Properties predicted by machine learning for real and hypothetical materials (not first-principles results)

Compound	Space group	System	Theory	Remark	(0/-) charge transition level below the CBM [eV]
Hf-Ni-Sn compound HfNiSn	#216	In incorporated on the Sn sublattice	ML-DFT-HSE06	further charges may be stable	0.43
GeS2	#142	N incorporated on the S sublattice	ML-r2SCAN+rVV10 with HSE06 band edges	further charges may be stable	2.07